Properties predicted by machine learning for known or invented materials

ML-r2SCAN, averaged at 300 K, over all directions run on orthorhombic ordered TaS2.5Se0.5 (Aem2, no. 39) finished: average effective mass of holes = 1.0 m_e
ML-r²SCAN run on monoclinic ZnV2Te6 (C2/c, no. 15) finished: hole effective mass m_h* = 1.3 m_e
ML-r2SCAN, averaged at 300 K, over all directions run on SrPa2O6 (P-3m1) finished: average effective mass of holes = 1.8 m_e
ML-r2SCAN+U run on trigonal NaSc2Ni2AgF12 (P-31c, no. 163) finished: hole effective mass m_h* = 22 m_e
ML-r²SCAN run on RuGa2Al (P42nm) finished: hole effective mass m_h* = 0.4 m_e
ML-r2SCAN+rVV10 run on triclinic C10H13NO (P1, no. 1) finished: hole effective mass m_h* = 8 m_e
ML-r²SCAN run on orthorhombic Ag2SiSe2S (Cmc21, no. 36) finished: hole effective mass m_h* = 1.3 m_e
ML-HSE06 with spin-orbit coupling where it matters, averaged at 300 K run on orthorhombic Al3AsP2 (Cmc21, no. 36) finished: average hole effective mass (HSE06) = 0.7 m_e
ML-r2SCAN+rVV10 run on C15H13N3O4 (P21) finished: hole effective mass m_h* = 10 m_e
ML-r2SCAN+rVV10 run on triclinic rhodium phosphate (P-1, no. 2) finished: hole effective mass m_h* = 5 m_e
ML-r2SCAN+U run on FeLaMoO6 (P42nm) finished: hole effective mass m_h* = 2.5 m_e
ML-r2SCAN+U run on monoclinic manganese pyrophosphate (P21/c, no. 14) finished: hole effective mass m_h* = 10 m_e
ML-r²SCAN run on CaPaF6 (P321) finished: hole effective mass m_h* = 48 m_e
ML-r2SCAN+U run on monoclinic Ca2ScNbO6 (C2/m, no. 12) finished: hole effective mass m_h* = 2.5 m_e
ML-r2SCAN+rVV10 run on triclinic C26H16Ge2S2 (P-1, no. 2) finished: hole effective mass m_h* = 7 m_e
ML-r2SCAN+rVV10 run on trigonal ZnBe3Te4 (P3m1, no. 156) finished: hole effective mass m_h* = 0.5 m_e
ML-r2SCAN+U+rVV10 run on trigonal NaTlNpCl6 (P-31c, no. 163) finished: hole effective mass m_h* = 5 m_e
ML-r2SCAN+rVV10 run on rhombohedral CsRbLa2S4 (R-3m, no. 166) finished: hole effective mass m_h* = 1.8 m_e
ML-r2SCAN+rVV10 run on orthorhombic (TeF3)(BF4) (Pnma, no. 62) finished: hole effective mass m_h* = 6 m_e
ML-r²SCAN run on rhombohedral ScIn2AlO6 (R3, no. 146) finished: hole effective mass m_h* = 3 m_e
ML-r2SCAN+U+rVV10 run on Cs3RuCl7 (P4/mbm) finished: hole effective mass m_h* = 9 m_e
ML-r2SCAN+rVV10 run on CsRbGeSe2S (C2/m) finished: hole effective mass m_h* = 2.3 m_e
ML-r²SCAN run on orthorhombic Li2ZnTa2O7 (Cmcm, no. 63) finished: hole effective mass m_h* = 2.3 m_e
ML-r²SCAN run on Y2SeSF2 (P4mm) finished: hole effective mass m_h* = 0.7 m_e